Neural-network predictions for possibly hypothetical materials (not calculations)

## OsB2/SiGe(100) stack
ML-r2SCAN with HSE06 band edges results
remark: this method failed a lab check
Schottky barrier Φn: 0.7 eV

## V2ReS4Br8 in P-1
ML-r2SCAN+rVV10 results
lattice contribution to the thermal conductivity at 300 K (directional average, single isotope per element, r2SCAN + BTE): 1.0 W/(m·K)

## BeSiB2N4(001) in No. 121
ML-r2SCAN meta-GGA results
IP: 5.7 eV

## face-centered cubic Al(110) on α-BaCu2Se2(001)
ML-r2SCAN+rVV10 results
remark: this method failed a lab check
work of interfacial separation: 1.7 J m-2

## amorphous Ni69Al31 oxynitride with 30% N
ML-r2SCAN+rVV10 results
remark: a learned potential made the glass
E-modulus: 125 GPa

## BaTl5BiTe3O18 in No. 216
ML-r2SCAN+rVV10 results
estimated band-gap energy: 0.5 eV

## Ca3TeSe2 in No. 164
ML-r2SCAN and r2SCAN+rVV10 results
εs: 11

## V(110) contact to ML MoSSe (Se side down)
ML-r2SCAN+rVV10 with HSE06 band edges results
remark: this method failed a lab check
Schottky barrier Φn: 1.0 eV